Neural-network predictions for materials that may not exist (not calculations).

[ML-r²SCAN] PtSi23 (space group C2/m): bulk over shear modulus = 1.50
[ML-r²SCAN] Na3V2InBi2O11 (space group C2/m): electron polaron mass = 6.5 m_e